{"compound": "Ni₄In₂V", "space_group": "I4/mmm", "method": "ML-r²SCAN", "imaginary dielectric function ε_2 (interband only) at 0.5 eV": 62}
{"compound": "Ba₃SrCa₂", "space_group": "R3̄", "method": "ML-r²SCAN", "imaginary dielectric function ε_2 (interband only) at 0.5 eV": 61}